Estimates, from a fitted model

compound | ML-estimated electron effective mass [m₀]
CuBr<sub>0.3</sub>Cl<sub>0.7</sub> 0.392
manganese monobromide (MnBr) 2.31
AlAs<sub>0.54</sub>Sb<sub>0.46</sub> (#216) 0.383
Cd1.45In0.95Sc0.15Sn0.45O4 0.217
Pb0.96Ge0.04Se 0.051
Zn<sub>0.1725</sub>Cd<sub>0.9775</sub>In<sub>1.7</sub>Pt<sub>0.15</sub>O<sub>4</sub> 0.222
As3 Na2 0.396
Mg1 Na1 P1 0.342
Ga1 In1 S4 Zn1 0.231
Ga1 Mg3 N3 0.224
BeCd2Se3 0.168
Co15 O26 Rb3 Sn1 5.2